Estimated by a model fitted to DFT

ML-r2SCAN+rVV10 predicts that the Ti(0001)/ZrO<sub>2</sub>(101) (tetragonal zirconia type) interface (remark: this method failed a lab check: a work of adhesion's change between two substrates) has an interface separation energy of 2.89 J m-2.

ML-r2SCAN+rVV10 predicts that Hf(0001)/YCu<sub>5</sub>(11-21) has a work of separation per unit area of 3.54 J m-2.

ML-r2SCAN+rVV10 predicts that ZrB<sub>2</sub>(11-20)/NbRu(101) has a work of separation per unit area of 4.57 J m-2.

ML-r2SCAN+rVV10 gives F-43m ScAuSn(100) on I41/amd TaBO4(110) a work of separation per unit area of 0.99 J m-2.

ML-r2SCAN+rVV10 gives Nb<sub>3</sub>Te(100)/NdSb(100) a work of separation per unit area of 1.86 J m-2.

ML-r2SCAN+rVV10 gives the CoAl(110)/fluorite-structured CaF<sub>2</sub>(111) interface (remark: this method failed a lab check: a work of adhesion's change between two substrates) an interface separation energy of 0.38 J m-2.

ML-r2SCAN+rVV10 gives P-3m1 Li2CeP2(10-11) on Pmn21 AgCu2PS4(010) a work of separation per unit area of 0.63 J m-2.

ML-r2SCAN+rVV10 gives Pb(001) on W5Si3(101) (W5Si3 structure) (remark: this method has passed no lab check, and failed one on pairs that react) an interface separation energy of 1.9 J m-2.